{"formula": "ScGeTaO₆", "sg": "P4₂nm", "case": "pair of Sc_Ta and Ta_Sc antisite defects, charge: 0", "xc": "ML-DFT-r2SCAN", "antisite pair formation energy (nearby sites) [eV]": 0.28}
{"formula": "Mg₉Cu₂S₁₀", "sg": "P3̄m1", "case": "pair of Mg_Cu and Cu_Mg antisite defects, charge: 0", "xc": "ML-DFT-r2SCAN", "antisite pair formation energy (nearby sites) [eV]": 0.57}
{"formula": "AlGa₂La", "sg": "C2/m", "case": "pair of La_Ga and Ga_La antisite defects, charge: 0", "xc": "ML-DFT-r2SCAN", "antisite pair formation energy (nearby sites) [eV]": 3.79}
{"formula": "VNbAs", "sg": "Pnma", "case": "Nb–V exchange defect, charge: 0", "xc": "ML-DFT-r2SCAN", "antisite pair formation energy (nearby sites) [eV]": 0.85}
{"formula": "GdDy3Mo3WO14", "sg": "I41/a", "case": "Dy and Mo on each other's sites, charge: 0", "xc": "ML-r2SCAN+U", "antisite pair formation energy (nearby sites) [eV]": 2.25}
{"formula": "GaPdFe₂", "sg": "I4mm", "case": "pair of Fe_Pd and Pd_Fe antisite defects, charge: 0", "xc": "ML-DFT-r2SCAN", "antisite pair formation energy (nearby sites) [eV]": 0.16}
{"formula": "In₂AlTi₄Mg₈Sr₁₅", "sg": "P3m1", "case": "pair of In_Mg and Mg_In antisite defects, charge: 0", "xc": "ML-DFT-r2SCAN", "antisite pair formation energy (nearby sites) [eV]": -0.06}
{"formula": "RhAu₇", "sg": "Fm3̄m", "case": "pair of Rh_Au and Au_Rh antisite defects, charge: 0", "xc": "ML-DFT-r2SCAN", "antisite pair formation energy (nearby sites) [eV]": 0.10}